Machine-learning estimates, not calculations

crystal & symmetry & case & method & result \\
\hline
monoclinic hafnium oxide & P2$_1$/c & B–Ta complex (BHf–TaHf) & ML-estimated HSE06 hybrid DFT & binding energy (positive if they attract) (B_Hf(-2) + Ta_Hf(-1) → B_Hf–Ta_Hf(-3)) 0.22 eV \\
4H-SiC & P63mc & Cl on Si's site next to Li on Si's site & surrogate HSE06 hybrid DFT & binding energy (positive if they attract) (between neutral defects) 4.77 eV \\
wurtzite gallium nitride & P6$_3$mc & As–Cl complex ($\mathrm{As_{N}}$–$\mathrm{Cl_{i}}$) & ML-HSE06 hybrid DFT & binding energy (positive if they attract) (between neutral defects) 0.25 eV \\
beta-silicon nitride & - & In–vacancy complex (InSi–VSi) & ML-predicted HSE06 hybrid DFT & binding energy (positive if they attract) (In_Si(0) + v_Si(0) → In_Si–v_Si(0)) 1.59 eV \\
alpha-alumina & - & Si–Cu complex ($\mathrm{Si_{Al}}$–$\mathrm{Cu_{i}}$) & ML-HSE06 hybrid DFT & binding energy (positive if they attract) (Si_Al(-1) + Cu_i(+1) → Si_Al–Cu_i(0)) 2.14 eV \\
wurtzite AlN & P63mc & Ti on Al's site next to interstitial Be & ML-HSE06 hybrid DFT & binding energy (positive if they attract) (between neutral defects) 0.89 eV \\